Machine-learning estimates, not calculations

| Formula | Method | Remark | Work of separation [J/m²] |
|---|---|---|---|
| potassium auride oxide (110) with a cubic zinc sulfide (110) overlayer | estimated r2SCAN+rVV10 | - | 0.51 |
| Pm-3n Cr3Si(100) on P63/mmc Ho(10-10) | estimated r2SCAN+rVV10 | - | 3.57 |
| Fm-3m Co(100) on Cmcm Ta3N5(001) | estimated r2SCAN+rVV10 | this method failed a lab check: work of separation | 2.64 |
| Fm-3m Ir(110) on I4/mcm TiSb2(110) | estimated r2SCAN+rVV10 | - | 4.04 |
| magnesium(0001) on α-MoB-structured molybdenum monoboride (110) | estimated r2SCAN+rVV10 | this method has passed no lab check, and failed one on pairs that react | 2.52 |
| KHoS2(10-14) with a CoGa(110) overlayer | estimated r2SCAN+rVV10 | this method failed a lab check: work of separation | 1.07 |
| Fm-3m NaBr(100) on Pnma AlO2H(100) | estimated r2SCAN+rVV10 | - | 0.46 |
| arsenic triselenide (010) with a niobium disilicide (0001) overlayer | estimated r2SCAN+rVV10 | this method failed a lab check: work of separation | 1.17 |
| niobium gallium carbide (0001) with a La10Si8O3(10-10) overlayer | estimated r2SCAN+rVV10 | - | 3 |
| P63/mmc Tc(0001) on Ima2 Ca2Al2O5(010) | estimated r2SCAN+rVV10 | this method failed a lab check: work of separation | 1.73 |
| ditantalum silicide (112) with a CaTi2O4(001) overlayer | estimated r2SCAN+rVV10 | - | 2.54 |
| lanthanum monotelluride (100) with a Ru2B3(10-12) overlayer | estimated r2SCAN+rVV10 | - | 2.45 |
| P4/mbm Ta3B2(110) on P4/mbm Nb3B2(110) | estimated r2SCAN+rVV10 | - | 7.72 |
| Ti2GaN(10-10) with a niobium(110) overlayer | estimated r2SCAN+rVV10 | - | 2.28 |
| beryllium oxide (0001)A with a Ta5N6(0001) overlayer | estimated r2SCAN+rVV10 | this method failed a lab check: work of separation | 4.11 |
| P63/mmc Cr2AlC(0001) on Fd-3m YPt2(111) | estimated r2SCAN+rVV10 | - | 4.52 |